Surrogate-model predictions

ML-r²SCAN+rVV10 gives hexagonal Hf(10-11) on a tetragonal Ti5Te4(110) substrate an ideal work of separation (W_sep) of 2.3 J/m2. ML-r²SCAN+rVV10 predicts that hexagonal ZrTe(10-11) on a cubic NdB6(111) substrate has an ideal work of separation (W_sep) of 1.9 J/m2. ML-r²SCAN+rVV10 predicts that tetragonal IrO2(110) on an orthorhombic Te2SO7(010) substrate (remark: this method failed a lab check: work of separation) has an ideal work of separation (W_sep) of 0.4 J/m2. ML-r²SCAN+rVV10 predicts that tetragonal TiGa3(001) on a cubic Ti3AlC(100) substrate has an ideal work of separation (W_sep) of 3.2 J/m2. ML-r²SCAN+rVV10 gives cubic Ge(100) on an orthorhombic CoAsS(100) substrate an ideal work of separation (W_sep) of 1.7 J/m2. ML-r²SCAN+rVV10 predicts that orthorhombic CaPtO3(001) on an orthorhombic SiS2(110) substrate has an ideal work of separation (W_sep) of 0.4 J/m2. ML-r²SCAN+rVV10 predicts that cubic La(100) on a hexagonal Ru(0001) substrate has an ideal work of separation (W_sep) of 3.6 J/m2. ML-r²SCAN+rVV10 predicts that cubic PrMg(110) on an orthorhombic HfGe2(010) substrate has an ideal work of separation (W_sep) of 2.5 J/m2. ML-r²SCAN+rVV10 gives tetragonal ZrH2(101) on a hexagonal SrP(10-10) substrate (remark: this method failed a lab check: work of separation) an ideal work of separation (W_sep) of 1.4 J/m2. ML-r²SCAN+rVV10 gives orthorhombic Mo2C(010) on a cubic ZrRu(111) substrate an ideal work of separation (W_sep) of 4.6 J/m2. ML-r²SCAN+rVV10 predicts that tetragonal In(101) on a cubic ErMg(111) substrate has an ideal work of separation (W_sep) of 2.4 J/m2. ML-r²SCAN+rVV10 gives cubic LiGa(100) on a hexagonal Y5Ge3(10-10) substrate an ideal work of separation (W_sep) of 1.8 J/m2. ML-r²SCAN+rVV10 predicts that cubic TmTl(100) on a cubic ScSe(100) substrate has an ideal work of separation (W_sep) of 1.8 J/m2. ML-r²SCAN+rVV10 predicts that P63/mmc Co(0001) on I41/a BaWO4(101) (remark: this method failed a lab check: work of separation) has an ideal work of separation (W_sep) of 0.5 J/m2. ML-r²SCAN+rVV10 predicts that a Fe(110)/Ta-terminated Ta2B(001) stack (remark: this method has passed no lab check, and failed one on pairs that react) has a separation work of 5.2 J/m2. ML-r²SCAN+rVV10 gives hexagonal SrIn2P2(0001) on a rhombohedral ZnPtF6(01-12) substrate an ideal work of separation (W_sep) of 1.2 J/m2.